Machine-learning estimates, not calculations

β-silicon nitride, In dopant on a Si site adjacent to a Sr dopant on a Si site / estimated HSE06 hybrid DFT (remark: shallow levels aren't counted) / transition level below conduction band (-2/-3): 2.9 eV